# Estimates from a network trained on simulations for known or invented materials

ML-r2SCAN run on radium strontium titanium oxide RaSr3Ti4O12 (P4/mmm), point defect V_O^×, in the oxygen-rich limit finished: ΔEf without atomic relaxation = 6 eV
ML-HSE06 run on potassium ytterbium oxide KYbO2 (P-1) finished: bandgap calculated with spin–orbit coupling (SOC) = 4.2 eV